Estimates for ideal, clean interfaces

Q: What does ML-r2SCAN+rVV10 give for orthorhombic Sr2Nb2O7(010) with a cubic ZnGa2O4(110) overlayer?
A: The work of separation is 1.02 J/m².

Q: What does ML-r2SCAN+rVV10 give for R-3m KErS2(0001) on P21/m Zn3Mo2O9(001)?
A: The work of separation is 0.59 J/m².

Task: estimate the ML-r2SCAN+rVV10 result for cubic BaO(100) with an orthorhombic PdF4(100) overlayer.
Answer: work of separation 1.97 J/m²

Task: estimate the ML-r2SCAN+rVV10 result for rhombohedral InF3(11-20) with a bcc Nb(100) overlayer (remark: this method failed a lab check: work of separation).
Answer: work of separation 2.83 J/m²

Q: What does ML-r2SCAN+rVV10 give for hexagonal CaP(10-10) with a tetragonal CaO2(001) overlayer?
A: The work of separation is 2.09 J/m².

Task: estimate the ML-r2SCAN+rVV10 result for δ-Ni2Si(101) with a ZrSi2-type HfGe2(021) overlayer.
Answer: work of separation 2.91 J/m²

Q: What does ML-r2SCAN+rVV10 give for Fm-3m TiN(100) on P2/c ZnWO4(111) (remark: this method failed a lab check: work of separation)?
A: The work of separation is 1.04 J/m².

Q: What does ML-r2SCAN+rVV10 give for Hf(0001) in contact with KCl(110) (remark: this method failed a lab check: a work of adhesion's change between two substrates)?
A: The work of separation is 0.72 J/m².

Task: estimate the ML-r2SCAN+rVV10 result for orthorhombic SrGa2Te4(010) with a rhombohedral YOF(0001) overlayer.
Answer: work of separation 0.32 J/m²

Task: estimate the ML-r2SCAN+rVV10 result for cubic ZrOS(110) with a tetragonal AgInS2(110) overlayer.
Answer: work of separation 1.16 J/m²

Q: What does ML-r2SCAN+rVV10 give for Pca21 HfO2(110) on Fm-3m SrF2(110)?
A: The work of separation is 1.39 J/m².

Q: What does ML-r2SCAN+rVV10 give for tetragonal K2HgO2(001) with a cubic TiIr3(100) overlayer (remark: this method failed a lab check: work of separation)?
A: The work of separation is 0.66 J/m².

Q: What does ML-r2SCAN+rVV10 give for rutile IrO2(100) with a cubic FeRh(111) overlayer?
A: The work of separation is 4.1 J/m².

Task: estimate the ML-r2SCAN+rVV10 result for rhombohedral MgB9N(0001) with a rhombohedral Cs2O(0001) overlayer.
Answer: work of separation 0.37 J/m²

Q: What does ML-r2SCAN+rVV10 give for Pmc21 ScAlN2(010) [wurtzite (10-10)] on R-3m RbPrSe2(0001)?
A: The work of separation is 0.48 J/m².

Task: estimate the ML-r2SCAN+rVV10 result for hexagonal YB2(10-11) with a cubic Mo3Si(100) overlayer.
Answer: work of separation 4.18 J/m²